Machine-learning estimates, not calculations

| Formula | Method | Remark | Work of separation [J/m²] |
|---|---|---|---|
| B1 ThSe (100)/matlockite-type BaHCl (101) | surrogate r2SCAN+rVV10 | this method failed a lab check: work of separation | 0.99 |
| hexagonal Ru (10$\bar{1}$1)/orthorhombic CoB (001) | surrogate r2SCAN+rVV10 | - | 5.12 |
| body-centered cubic Na (110)/hexagonal WC (10$\bar{1}$0) | surrogate r2SCAN+rVV10 | - | 1.74 |
| hexagonal WSe$_{2}$ (0001)/B3 BeTe (110) | surrogate r2SCAN+rVV10 | - | 0.23 |
| W(110) on TiSi(210) (FeB structure) | surrogate r2SCAN+rVV10 | this method has passed no lab check, and failed one on pairs that react | 4.19 |
| cubic AuZn (110)/trigonal PtS$_{2}$ (0001) | surrogate r2SCAN+rVV10 | this method failed a lab check: work of separation | 0.72 |
| Cr(110) on N-ended MoN(11−20) (δ-MoN structure) | surrogate r2SCAN+rVV10 | this method has passed no lab check, and failed one on pairs that react | 3.36 |
| P4/mmm TiAl(110) on Fm-3m CaS(100) | surrogate r2SCAN+rVV10 | this method failed a lab check: work of separation | 1.37 |
| Mg(0001) on CeO2(111) (fluorite structure) | surrogate r2SCAN+rVV10 | this method failed a lab check: a work of adhesion's change between two substrates | 1.69 |
| I4/mmm TaNi2(112) on P-4m2 HgCdTe2(001) [zincblende (100)] | surrogate r2SCAN+rVV10 | this method failed a lab check: work of separation | 1.93 |
| Im-3m W(110) on I4/mcm Hf2Ge(101) | surrogate r2SCAN+rVV10 | - | 4.14 |
| cubic SrMg (100)/rhombohedral KPrS$_{2}$ (10$\bar{1}$4) | surrogate r2SCAN+rVV10 | this method failed a lab check: work of separation | 0.84 |
| rhombohedral KNdTe$_{2}$ (10$\bar{1}$4)/GaSe (0001) (P6$_{3}$/mmc) | surrogate r2SCAN+rVV10 | - | 0.26 |
| cubic CuI (111)A/hexagonal CdSe (10$\bar{1}$0) | surrogate r2SCAN+rVV10 | - | 0.48 |
| Pm-3m LaZn(110) on Pnma GdAlO3(100) | surrogate r2SCAN+rVV10 | this method failed a lab check: work of separation | 1.7 |
| L12 Ni$_{3}$Si (110)/monoclinic MoO$_{2}$ (100) | surrogate r2SCAN+rVV10 | - | 2.22 |